crystal	symmetry	system	method	remark	result
amorphous Si75Zr25 oxynitride with 46% N	-	-	ML-r2SCAN+rVV10	a learned potential made the glass	formation energy -2.2 eV/atom
Ca7La2InSi7Ge7Ir14	R-3	(10-11)-oriented surface	ML-DFT-LDA	-	work function 3.8 eV
MnFe6Al5	Cmmm	(010)-oriented surface	ML-r2SCAN+rVV10	-	work function 4.7 eV
Mn3In3Ge4	Im-3m	(211)-oriented surface	ML-r²SCAN	-	work function 4.2 eV
La6In2NF	Fm-3m	-	ML-r²SCAN	-	predicted band gap 0.0 eV
Ce7Pt3	P6_3mc	(11-28)-oriented surface	ML-r²SCAN	-	work function 2.9 eV
Be3Fe6Cu3Ru3O20	C2/c	-	ML-r2SCAN+U	-	predicted band gap 0.2 eV
glassy 54TiO2·24.1Nb2O5·21.9B2O3	-	-	ML-r2SCAN with HSE06's shift	a learned potential made the glass; this method failed a lab check	predicted Tauc gap 4.2 eV
tetragonal CuAl2 (211)/cubic BeS (100) contact	-	-	ML-r2SCAN+rVV10 with HSE06 band edges	this method failed a lab check	electron barrier 1.6 eV
CaB2C2	Cmce	-	ML-r2SCAN+rVV10	-	shear modulus 97 GPa
BaY2Mn3Co2Ni9	P4/mmm	(102)-oriented surface	ML-RPBE	-	adsorption energy of O by RPBE -1.5 eV
AlVO3	P2_1/c	v_Al migration, ion charge: 3, path: the easiest	ML-r2SCAN+U on a learned potential's paths	-	migration barrier 1.6 eV